A fitted model's guesses for known or invented materials (not first-principles results).

[ML-r2SCAN] magnesium rhodium nitride (MgRh2N2) in R-3m, no. 166: atomic volume = 10.9 Å^3/atom
[ML-r²SCAN+rVV10 with HSE06 band edges] AlSb (110)/CdZnTe2 (001) [zincblende (100)] heterostructure: band offset CBM(film) − CBM(substrate) = 0.30 eV